Neural-network predictions for real and hypothetical materials (not calculations).

ML-r2SCAN meta-GGA run on Zn2Mg4Ba (Cmmm) finished: g(EF) = 0.58 per eV per atom
ML-r2SCAN meta-GGA run on AuPd7Zn4Ti6Zr (I4/mmm) finished: g(EF) = 0.56 per eV per atom
ML-r2SCAN meta-GGA run on Ga4Ag3NiLa2 (P-4m2) finished: g(EF) = 0.66 per eV per atom
ML-r2SCAN meta-GGA run on Pt2PdRuLa6 (R3) finished: g(EF) = 0.8 per eV per atom
ML-r2SCAN meta-GGA run on LaNi5 (P6/mmm) finished: g(EF) = 0.7 per eV per atom
ML-r2SCAN meta-GGA run on Au2SnCa4 (R-3m) finished: g(EF) = 0.33 per eV per atom
ML-r2SCAN meta-GGA run on MnPtTb (Pnma) finished: g(EF) = 0.57 per eV per atom
ML-r2SCAN meta-GGA run on Au4Cu4ZrGa2 (Immm) finished: g(EF) = 0.37 per eV per atom
ML-r2SCAN meta-GGA run on V6CuO15 (P1) finished: g(EF) = 0.13 per eV per atom
ML-r2SCAN meta-GGA run on Zr8Be3AlGe12 (Amm2) finished: g(EF) = 0.23 per eV per atom
ML-r2SCAN meta-GGA run on ZnTi4Sc4SiC4 (P-4) finished: g(EF) = 0.47 per eV per atom
ML-r2SCAN meta-GGA run on Ir3Pt2Mg2 (C2/m) finished: g(EF) = 0.62 per eV per atom
ML-r2SCAN+rVV10 run on Sn2NdBa4S6 (Fmmm) finished: g(EF) = 0.19 per eV per atom
ML-r2SCAN meta-GGA run on Sn2InPtBa (Imm2) finished: g(EF) = 0.35 per eV per atom
ML-r2SCAN meta-GGA run on NiZr6Si (Pm-3) finished: g(EF) = 1.2 per eV per atom
ML-r2SCAN meta-GGA run on AlZn2Sr2 (C2/m) finished: g(EF) = 0.62 per eV per atom